We used a machine-learned model to estimate what the named method would give for every value below; these are not calculations or measurements. Some random noise has been added.

Within the ML-predicted DFT (r2SCAN) approximation, the bulk-to-interface transfer energy (dopant energy at the best interface site minus that in the semiconductor) for tellurium occupying one Si site located at the Si(111)/ErS boundary (remark: an idealized interface) takes the value -2.3 eV.
The value we adopt for the ML-predicted DFT (r2SCAN) segregation energy (final minus initial energy as the dopant leaves the semiconductor interior for the best interface site) of the tantalum interstitial at the interface of CoSi (FeSi type) on Ge(001) (remark: an idealized interface) is -3.3 eV.
For the bulk-to-interface transfer energy (dopant energy at the best interface site minus that in the semiconductor) of In (body-centred tetragonal) on SiGe(001) with indium substituting for Si at the interface (remark: an idealized interface), ML-predicted DFT (r2SCAN) yields about -0.89 eV.
The predicted segregation energy for YGe (CrB type) on Si(001) with sulfur occupying one Si site at the interface (remark: an idealized interface), using ML-predicted DFT (r2SCAN), is about -3.24 eV.
We consider the ScSb (relaxed from COD 1527139)/Si(001) heterointerface hosting interstitial ruthenium (remark: an idealized interface), for which the ML-predicted DFT (r2SCAN) segregation energy (final minus initial energy as the dopant leaves the semiconductor interior for the best interface site) is about -1.8 eV.
The short answer is that the ML-predicted DFT (r2SCAN) best-site segregation energy for indium on the Si sublattice at the buried interface of YGa2-covered Si(111) (remark: an idealized interface) is -1.3 eV.
Within ML-predicted DFT (r2SCAN), the dopant segregation energy (positive if the dopant prefers the semiconductor interior to every interface site) for a substitutional tin atom at the interface of SiGe(110) with an overlayer of Ti5Ge3 (remark: an idealized interface) comes to -0.05 eV.
The ML-predicted DFT (r2SCAN) data give the segregation energy per atom (most stable interface position minus a position inside the semiconductor) for an interface between LuSi and SiGe(001) containing an extra cobalt atom between lattice sites (remark: an idealized interface) as -1.3 eV.
The ML-predicted DFT (r2SCAN) data give the segregation energy (minimum dopant energy over interface sites minus its energy within the semiconductor) for an interstitial ruthenium atom at the interface that Si(110) forms with Na (bcc) (remark: an idealized interface) as -1.4 eV.
Within the ML-predicted DFT (r2SCAN) approximation, the segregation energy (final minus initial energy as the dopant leaves the semiconductor interior for the best interface site) for one chromium atom in an interstitial position at the interface between Sn and Si(110) (remark: an idealized interface) takes the value about -1.24 eV.
The entry for hydrogen at an interstitial site at the boundary between SiGe(001) and a film of RhO2 (relaxed from COD 1538934) (remark: an idealized interface) records the ML-predicted DFT (r2SCAN) segregation energy as -1.4 eV.
